Estimates, from a fitted model

Columns: ML-estimated thermal conductivity k [W/(cm K)]; ML-estimated Debye temperature θ_D [K]; ML-estimated tensile modulus [GPa]; ML-estimated highest phonon frequency [meV]
R-3 ZnAsSe3 0.0137 197 43.3 37.4
RhBi3 0.062 141 63 20.8
TbP3Ni8 0.152 396 199 51.7
Sm4AlSi2HS12 0.0100 299 75 108
Ga2MoO 0.100 360 175 59.1
SrLa2MgO5 0.0216 427 168 80.0
Ge0.96Au0.04 0.159 301 91 32.5
Pd(MoS2)2 0.0356 283 93 57.6
AgEuO2 0.0419 248 80 69.4
V3Cr3S10 0.0262 368 99 51.6
EuAsO3 0.0418 349 115 85.7
Er2Si1.84Ge0.16O7 0.0341 502 189 131
GeIrSe3 0.0441 224 69 36.3
Ca0.98Cd0.02CO3 0.0227 488 83 190
CeOPSe2 0.0123 221 58 83.5
In0.62Zr0.4F3.38 0.0274 339 81 82.5